Machine-learning estimates, not calculations

| Formula | Functional | Remark | Work of separation [J/m²] |
|---|---|---|---|
| Fe(100) (Im-3m)/Ir(100) (Fm-3m) | estimated r2SCAN+rVV10 | - | 5.33 |
| R-3m PtCoO2(0001) on Fm-3m Pt(110) | estimated r2SCAN+rVV10 | - | 4.88 |
| Ti3Se4(10-10) (P6_3/m)/P2O5(100) (Pnma) | estimated r2SCAN+rVV10 | this method failed a lab check: work of separation | 0.77 |
| MgPd(100) (Pm-3m)/W2B(101) (I4/mcm) | estimated r2SCAN+rVV10 | - | 3.91 |
| Fe3O4(110) (Fd-3m)/KNbO3(010) (Amm2) | estimated r2SCAN+rVV10 | this method failed a lab check: work of separation | 2.31 |
| TiGa3(112) (I4/mmm)/YSi(001) (Cmcm) | estimated r2SCAN+rVV10 | - | 2.08 |
| Ag2SiS3(001) (P2_1/c)/BAs(100) (F-43m) | estimated r2SCAN+rVV10 | - | 0.94 |
| PdCoO2(01-15) (R-3m)/Ca2PI(0001) (R-3m) | estimated r2SCAN+rVV10 | this method failed a lab check: work of separation | 0.69 |
| ZrTe(11-20) (P-6m2)/Ta(110) (Im-3m) | estimated r2SCAN+rVV10 | - | 2.7 |
| Tl(0001)–SrO(110) interface | estimated r2SCAN+rVV10 | this method failed a lab check: a work of adhesion's change between two substrates | 0.87 |
| BaSnO3(100) (Pm-3m)/NiCl2(0001) (R-3m) | estimated r2SCAN+rVV10 | - | 0.4 |
| Pt(100) (Fm-3m)/YPt2(100) (Fd-3m) | estimated r2SCAN+rVV10 | - | 4.27 |
| GaSe(0001) (P-6m2)/K3P(10-10) (P6_3/mmc) | estimated r2SCAN+rVV10 | - | 0.32 |
| Pm-3m MgAg(110) on I-4 Ni3P(101) | estimated r2SCAN+rVV10 | - | 2.44 |
| AlInP2(100) (P-4m2) [zincblende (110)]/PbBrF(001) (P4/nmm) | estimated r2SCAN+rVV10 | - | 0.24 |
| Th(111) (Fm-3m)/Ti3Al(10-10) (P6_3/mmc) | estimated r2SCAN+rVV10 | - | 2.84 |
| Nb2Se3(10-1) (P2_1/m)/CaO(100) (Fm-3m) | estimated r2SCAN+rVV10 | this method failed a lab check: work of separation | 0.55 |
| Ni(111)–B-terminated AlB2(0001) interface | estimated r2SCAN+rVV10 | this method has passed no lab check, and failed one on pairs that react | 4.28 |
| Ga4GeO8(001) (C2/m)/PbF4(001) (I4/mmm) | estimated r2SCAN+rVV10 | - | 1.39 |
| Mo3Te4(10-11) (R-3)/HoTl(110) (Pm-3m) | estimated r2SCAN+rVV10 | - | 1.56 |
| In(001) (I4/mmm)/NaMgF3(010) (Pnma) | estimated r2SCAN+rVV10 | this method failed a lab check: work of separation | 0.29 |
| Fm-3m Ag(110) on Pa-3 PtAs2(100) | estimated r2SCAN+rVV10 | this method failed a lab check: work of separation | 1.66 |
| Cr5B3(001) (I4/mcm)/ZnO(11-20) (P6_3mc) | estimated r2SCAN+rVV10 | this method failed a lab check: work of separation | 3.38 |
| NbN(100) (Fm-3m)/GdSb(100) (Fm-3m) | estimated r2SCAN+rVV10 | - | 1.78 |
| Cd(0001) on Ta2Si(112) (CuAl2 structure) | estimated r2SCAN+rVV10 | this method has passed no lab check, and failed one on pairs that react | 2.06 |
| Au(110) (Fm-3m)/Rb2HgO2(110) (I4/mmm) | estimated r2SCAN+rVV10 | this method failed a lab check: work of separation | 0.7 |
| I41md NbAs(103) on Fm-3m Ir(111) | estimated r2SCAN+rVV10 | - | 3.54 |
| Ru(10-10) (P6_3/mmc)/NaInS2(10-14) (R-3m) | estimated r2SCAN+rVV10 | this method failed a lab check: work of separation | 1.91 |
| Au(111) (Fm-3m)/Y5Si3(0001) (P6_3/mcm) | estimated r2SCAN+rVV10 | - | 3.19 |
| P63/mmc Ti(10-10) on I41/a BaWO4(001) | estimated r2SCAN+rVV10 | this method failed a lab check: work of separation | 1.84 |
| Pnma PdGe(111) on P4/mbm Ta3B2(111) | estimated r2SCAN+rVV10 | - | 3.73 |
| YPd3(110) (Pm-3m)/TiAl(001) (P4/mmm) | estimated r2SCAN+rVV10 | - | 4.58 |